Estimates, from a fitted model

Columns: ML-estimated lattice constant a [Å]; ML-estimated point of fusion [kelvins]; ML-estimated Young's modulus [GPa]; ML-estimated formation enthalpy [eV per atom]; ML-estimated rigidity [GPa]
LaFe3.65V1.35 (space group P6/mmm) | 6.32, 1398, 120, -0.06, 45.1
tetragonal Bi0.52Mn0.48O2 (space group P42/mnm) | 5.542, 1356, 161, -1.52, 65
cubic Au9CuPd10 (space group Pm-3m) | 3.502, 1434, 120, -0.10, 42.5
tetragonal BaCr2Ge2 (space group I4/mmm) | 4.344, 1461, 85, -0.34, 35.9
cubic Ba8Cu1.9Ge44.1 (space group Pm-3n) | 10.90, 907, 70, -0.27, 28.0
tetragonal Al5Fe4Ni (space group P4/mmm) | 2.936, 1551, 232, -0.37, 92
tetragonal Ta2Rh (space group I4/mcm) | 5.558, 2237, 202, -0.33, 73
hexagonal Dy0.92Yb0.08H3O3 (space group P63/m) | 6.97, 968, 89, -2.11, 34.2
Rb4Mg3CuF12 (space group R-3m) | 5.700, 1195, 85, -3.27, 33.7
hexagonal Ce3Cr0.008Fe0.092Ga1.6S7 (space group P63) | 10.62, 1630, 71, -1.92, 27.0
NaSc5Si4 (space group R3m) | 7.98, 1882, 127, -0.74, 52
cubic CdMn3O (space group Pm-3m) | 4.105, 1387, 148, -0.66, 59
tetragonal Rb2NaTmBr6 (space group P4/nbm) | 10.83, 974, 21.6, -2.10, 8.5
hexagonal OLa (space group P63/mmc) | 4.452, 2612, 163, -3.14, 64
tetragonal PrPt2Pb2 (space group P4/nmm) | 4.795, 1470, 71, -0.72, 24.8
cubic Eu13Ge22As50 (space group Im-3) | 9.11, 1031, 64, -0.49, 26.0